crystal	symmetry	theory	remark	result
RuCu2Al3	P4/mmm	ML-r²SCAN	-	bulk resistivity at room temperature 8.3 micro-ohm cm
2L-TaSe2Br2	-	ML-r2SCAN+rVV10	this method failed a lab check	work of adhesion 0.231 J m-2